Task: estimate the ML-r²SCAN result for the Si–Fe antisite pair in iron disilicide (Pnnm) (charge: 0).
Answer: site-exchange energy for two neighboring atoms 3.8 eV